At the ML-RPBE level, a (11-22)-oriented CuC₅ surface (P-31m) shows an adsorption energy of N by RPBE of 0.79 eV.